Estimates for ideal, clean interfaces

At the surrogate r2SCAN+rVV10 level, LiTl (110)/ZnGa₂S₄ (100) (remark: this method failed a lab check: work of separation) shows a work of separation of 0.9 J m⁻².
At the surrogate r2SCAN+rVV10 level, ZrB₂ (11-20)/CuSe₂ (010) shows a work of separation of 2 J m⁻².
At the surrogate r2SCAN+rVV10 level, Sr (001) deposited on W₂B (101) (remark: this method has passed no lab check, and failed one on pairs that react) shows a work of separation of 2.2 J m⁻².
According to surrogate r2SCAN+rVV10, Pnma YScO3(001) on Pnma GdScO3(001) has a work of separation of 3.6 J m⁻².
According to surrogate r2SCAN+rVV10, V (100)/YPt₃ (100) has a work of separation of 6.5 J m⁻².
According to surrogate r2SCAN+rVV10, TiO (201)/LaH₂ (110) has a work of separation of 1.6 J m⁻².
According to surrogate r2SCAN+rVV10, Au(001) on LiNbO3(11−20) (lithium niobate structure) (remark: this method failed a lab check: a work of adhesion's change between two substrates) has a work of separation of 0.7 J m⁻².
At the surrogate r2SCAN+rVV10 level, Mg (10-10)/RbSmO₂ (0001) (remark: this method failed a lab check: work of separation) shows a work of separation of 0.2 J m⁻².
At the surrogate r2SCAN+rVV10 level, CoSi₂ (110)/Al (110) shows a work of separation of 2.3 J m⁻².
At the surrogate r2SCAN+rVV10 level, P63mc CuI(10-10) on Fm-3m PbS(100) shows a work of separation of 0.4 J m⁻².
According to surrogate r2SCAN+rVV10, V₃Si (110)/Ca (100) has a work of separation of 2.2 J m⁻².
At the surrogate r2SCAN+rVV10 level, Sr₂Ru₃O₁₀ (100)/TiSb₂ (112) shows a work of separation of 2.5 J m⁻².
According to surrogate r2SCAN+rVV10, Pm-3m SmRh(110) on Pm-3m LaCd(100) has a work of separation of 2.2 J m⁻².
At the surrogate r2SCAN+rVV10 level, Mg (0001)/hexagonal CuAlO₂ (10-10) (remark: this method failed a lab check: work of separation) shows a work of separation of 0.8 J m⁻².
At the surrogate r2SCAN+rVV10 level, Ca₃BiN (110)/Rb₂Te (110) shows a work of separation of 0.5 J m⁻².
At the surrogate r2SCAN+rVV10 level, CoB (110)/RbHoS₂ (10-14) (remark: this method failed a lab check: work of separation) shows a work of separation of 1.4 J m⁻².
At the surrogate r2SCAN+rVV10 level, Dy (0001)/Co₂MnSn (111) shows a work of separation of 3.8 J m⁻².
At the surrogate r2SCAN+rVV10 level, Ag₃Sn (100)/Pt₂Si (112) shows a work of separation of 2.3 J m⁻².
According to surrogate r2SCAN+rVV10, CaIn₂P₂ (0001)/Ba₃P₂O₈ (0001) has a work of separation of 0.3 J m⁻².
According to surrogate r2SCAN+rVV10, Sn (100) deposited on Al-terminated AlB₂ (0001) (remark: this method has passed no lab check, and failed one on pairs that react) has a work of separation of 1.2 J m⁻².
At the surrogate r2SCAN+rVV10 level, Ac (111)/hexagonal MoS₂ (0001) (remark: this method failed a lab check: work of separation) shows a work of separation of 1.4 J m⁻².
According to surrogate r2SCAN+rVV10, Ta (110) deposited on TiSi (001) (remark: this method has passed no lab check, and failed one on pairs that react) has a work of separation of 3.9 J m⁻².
At the surrogate r2SCAN+rVV10 level, LuIr₂ (111)/TaSi₂ (10-11) shows a work of separation of 4.4 J m⁻².
At the surrogate r2SCAN+rVV10 level, Im-3m Ta(110) on Pnma Co2Si(001) shows a work of separation of 4.7 J m⁻².